Machine-learning estimates, not calculations

Calculations on orthorhombic Y₃Ge₅(010) deposited on monoclinic ZrSe₃(001) with estimated r²SCAN+rVV10 (remark: this method failed a lab check: work of separation) yield a work of separation of 0.95 J/m².
With estimated r²SCAN+rVV10, we obtain for α-Al(110) deposited on β-WP₂(111) a work of separation of 2.28 J/m².
Calculations on cubic SrF₂(111) deposited on orthorhombic CaSO₄(100) with estimated r²SCAN+rVV10 yield a work of separation of 0.47 J/m².
Calculations on trigonal Ta₂C(0001) deposited on wurtzite-stannite Cu₂MgSiSe₄(110) with estimated r²SCAN+rVV10 (remark: this method failed a lab check: work of separation) yield a work of separation of 2.32 J/m².
With estimated r²SCAN+rVV10, we obtain for antiperovskite Ti₃AlC(100) deposited on orthorhombic SiSe₂(010) (remark: this method failed a lab check: work of separation) a work of separation of 2.15 J/m².
With estimated r²SCAN+rVV10, we obtain for orthorhombic CaTiO₃(010) deposited on rhombohedral KPrO₂(101̄4) a work of separation of 2.12 J/m².
Calculations on I41/amd YSi2(101) on Fm-3m Au(110) with estimated r²SCAN+rVV10 yield a work of separation of 2.79 J/m².
With estimated r²SCAN+rVV10, we obtain for Pm-3m LuMg(110) on Fd-3m LaRh2(100) a work of separation of 3.3 J/m².
Calculations on rhombohedral Al₂O₃(112̄3) deposited on α-CdP₂(100) with estimated r²SCAN+rVV10 yield a work of separation of 0.8 J/m².
Calculations on body-centered tetragonal In(110) deposited on CaFe2O4-type SrY₂O₄(100) with estimated r²SCAN+rVV10 (remark: this method failed a lab check: work of separation) yield a work of separation of 1.08 J/m².
Calculations on hexagonal Nb₂AlC(0001) deposited on monoclinic Nb₆C₅(111̄) with estimated r²SCAN+rVV10 yield a work of separation of 4.19 J/m².
Calculations on R-3m PtCoO2(0001) on R-3 MgTiO3(0001) with estimated r²SCAN+rVV10 (remark: this method failed a lab check: work of separation) yield a work of separation of 2.57 J/m².
Calculations on trigonal ZrTe₂(0001) deposited on α-Ti₃SiC₂(0001) with estimated r²SCAN+rVV10 yield a work of separation of 2.15 J/m².
Calculations on cubic ZrB₁₂(110) deposited on cubic LaZn(110) with estimated r²SCAN+rVV10 yield a work of separation of 3.53 J/m².
Calculations on the Mo₂N(101) (anti-anatase type)/TiN(001) interface with estimated r²SCAN+rVV10 (remark: this method has passed no lab check, and failed one on pairs that react) yield a work of separation of 2.84 J/m².
With estimated r²SCAN+rVV10, we obtain for hexagonal LaGa₂(0001) deposited on rhombohedral RbNdO₂(0001) (remark: this method failed a lab check: work of separation) a work of separation of 0.72 J/m².
With estimated r²SCAN+rVV10, we obtain for β-W(111) deposited on D03 Fe₃Si(111) a work of separation of 6.79 J/m².
With estimated r²SCAN+rVV10, we obtain for hexagonal BaAgSb(0001) deposited on rhombohedral MoS₂(0001) a work of separation of 0.56 J/m².
With estimated r²SCAN+rVV10, we obtain for TiAl(101) on B-ended AlB2(0001) (aluminium diboride structure) (remark: this method has passed no lab check, and failed one on pairs that react) a work of separation of 4.25 J/m².
Calculations on Fm-3m NiSi2(111) on P63/mmc CuS(0001) with estimated r²SCAN+rVV10 yield a work of separation of 2.08 J/m².
Calculations on hexagonal CaIn₂P₂(0001) deposited on trigonal Pd₃P₂S₈(0001) with estimated r²SCAN+rVV10 yield a work of separation of 0.56 J/m².
Calculations on body-centered tetragonal In(110) deposited on tetragonal MnO₂(110) with estimated r²SCAN+rVV10 (remark: this method failed a lab check: work of separation) yield a work of separation of 1.63 J/m².
With estimated r²SCAN+rVV10, we obtain for α-Ga(001) deposited on tetragonal Rb₂HgO₂(101) (remark: this method failed a lab check: work of separation) a work of separation of 0.71 J/m².
Calculations on tetragonal Ba₄Sb₂O(001) deposited on tetragonal ZnGa₂S₄(100) with estimated r²SCAN+rVV10 yield a work of separation of 0.56 J/m².